Estimated by a model fitted to DFT

| formula | functional | remark | result |
|---|---|---|---|
| film of face-centered cubic Pb(111) on trigonal Ti2O(01-11) | ML-estimated r2SCAN+rVV10 | - | separation work 1.73 J/m^2 |
| P-31c Ti6O(0001) on Fm-3m Co(111) | ML-estimated r2SCAN+rVV10 | - | separation work 5.24 J/m^2 |
| Pnma PtSi(100) on Pmc21 InGaN2(100) [wurtzite (11-20)] | ML-estimated r2SCAN+rVV10 | this method failed a lab check: work of separation | separation work 2.56 J/m^2 |
| I-42d AgInS2(101) on I4/m Ga2Te5(100) | ML-estimated r2SCAN+rVV10 | - | separation work 0.39 J/m^2 |
| Co(0001)/LaInO3(100) interface | ML-estimated r2SCAN+rVV10 | this method failed a lab check: a work of adhesion's change between two substrates | ideal work of separation (W_sep) 1.85 J/m^2 |
| film of orthorhombic ZrSi(111) on fcc Cu(111) | ML-estimated r2SCAN+rVV10 | - | separation work 2.8 J/m^2 |
| film of cubic YPd3(100) on orthorhombic IrGe(001) | ML-estimated r2SCAN+rVV10 | - | separation work 3 J/m^2 |
| film of bcc Cr(111) on cubic TiRu(111) | ML-estimated r2SCAN+rVV10 | - | separation work 5.77 J/m^2 |
| film of tetragonal V3B2(110) on tetragonal CoSn2(101) | ML-estimated r2SCAN+rVV10 | - | separation work 3.86 J/m^2 |
| film of cubic TiN(100) on 3C-Ag(110) | ML-estimated r2SCAN+rVV10 | - | separation work 1.28 J/m^2 |
| film of trigonal AlPO4(0001) on rhombohedral ZnTiO3(0001) | ML-estimated r2SCAN+rVV10 | - | separation work 1.99 J/m^2 |
| film of triclinic HfZrO4(001) [baddeleyite (001)] on tetragonal SmSF(001) | ML-estimated r2SCAN+rVV10 | - | separation work 0.93 J/m^2 |